Estimated by a model fitted to DFT

crystal	symmetry	system	method	result
alpha-Al2O3	R-3c	N on O's site next to Si on O's site	surrogate HSE06	binding energy (positive if they attract) (N_O(-1) + Si_O(0) → N_O–Si_O(-1)) 1.08 eV
C-type scandium oxide	-	iodine at the oxygen position paired with calcium at the scandium position (I<sub>O</sub>–Ca<sub>Sc</sub>)	ML-predicted HSE06	binding energy (positive if they attract) (Ca_Sc(-1) + I_O(+3) → Ca_Sc–I_O(+2)) 1.39 eV